Throughout this document, values are a machine-learned model's estimates of what the named functional would produce, not calculations or measurements. Some random noise has been added.

For a single Zr interstitial and O at a site normally held by Te side by side in CdTe (F-43m) (remark: all defects neutral), the surrogate HSE06 pairwise binding energy is about 1.7 eV.
Note that the surrogate r2SCAN interfacial work of separation for bixbyite-type Sc2O3(110) coated with Ba(110), with a sheet density of 9.5e14 Zr atoms per cm² at the boundary (remark: not checked against measurements) is 1.42 J/m2.
Surrogate r2SCAN puts the work of separation (relaxed separated slabs minus the joined interface, per unit area, with the impurity on its preferred side) for TiAl(101) deposited over 1.0e15 Mg atoms per square centimetre on Hf-ended SrHfO3(010) (orthorhombic perovskite structure) (remark: not checked against measurements) at 0.5 J/m².
The surrogate HSE06 data give the binding energy (separated minus paired, all defects neutral) for Br substituting for N directly beside an interstitial Cr atom in Si3N4 (P63/m) as -0.5 eV.
This section concerns interstitial Na attached to a cluster of four C substituted next to a vacancy in Si (Fd-3m), whose neutral-interstitial binding energy in surrogate HSE06 is 4.88 eV.
The dopant segregation energy obtained with surrogate r2SCAN for an extra Ag atom between lattice sites placed at the Zr3Ga2 (relaxed from COD 1522710)-on-Si(001) interface (remark: an idealized interface) is -1.00 eV.
The binding energy (neutral pair relative to its separate neutral parts, positive if bound) that surrogate HSE06 assigns to a pair of adjacent defects in SiGe (F-43m) comprising the O_Ge substitutional defect and an interstitial C atom is 2.7 eV.
Q: What is the surrogate HSE06 defect-pair binding energy for the Cl-on-O substitution as a nearest neighbour of substitutional Re on the Al site in Al2O3 (C2/m) (remark: all defects neutral)? A: 0.58 eV.
For the TiN(001)/WC-ended ζ-Fe2N-type W2C(110) interface with O at 7.5 atoms per nm² (remark: this method has passed no lab check, and failed one on pairs that react), the interfacial work of separation at the surrogate r2SCAN+rVV10 level of theory is 1.5 J/m².
Estimated binding energy of the added interstitial for Si (Fd-3m) containing a single vanadium interstitial attached to a vacant site bordered by one N in substitutional positions (remark: all defects neutral) (surrogate HSE06): about 3.3 eV.
The surrogate r2SCAN value of the impurity-modified work of separation for the Al(001)/HfC(110) (rock salt structure) stack with Cl at a dose of 9.9e14 cm^-2 between the layers (remark: not checked against measurements) is 0.7 J/m².
Using surrogate HSE06, we find that the pair dissociation energy (energy needed to split the neutral pair into isolated neutral defects) for a defect pair in ZrSiO4 (I41/amd) with an interstitial Hf atom next to substitutional Y on the Zr site is 6.49 eV.
Surrogate r2SCAN predicts the interfacial dopant segregation energy for an interface between PtPb4 and Ge(111) containing one Pd atom in an interstitial position (remark: an idealized interface) to be -1.2 eV.
The surrogate HSE06 functional places the binding energy (cost of moving the two defects far apart, all species neutral) for Ag substituting for In as a nearest neighbour of an extra Li atom between lattice sites in In0.5Ga0.5As, with In and Ga in alternate (001) planes (the real alloy is mostly random) at 0.9 eV.
